These calculated values have been blurred a little, so none is exact

approximate HSE06 predicts that a nearest-neighbor pair of Ta replacing a Hf atom and substitutional Ca on the Hf sublattice in baddeleyite-type HfO2 has a ε(-2/-3) referenced to the valence band edge of 4.91 eV.
approximate HSE06 predicts that vacancy-assisted Sn on Si sites (with V_Si) with charge -2 in SiC (4H, unpaired electrons: 2) has an activation energy for migration (within the (0 0 1) plane) of 2.8 eV.
approximate HSE06 predicts that the Si_Al-V_O complex in θ-Al2O3 (remark: Si_Al–v_O(-4) can rearrange into a lower defect; some electrons of Si_Al–v_O(-4) may be the host's own; Si_Al–v_O(-4) may not be converged) has a fixed-charge binding energy for Si_Al(-1) + v_O(-1) + 2 e⁻ → Si_Al–v_O(-4) of 1.43 eV.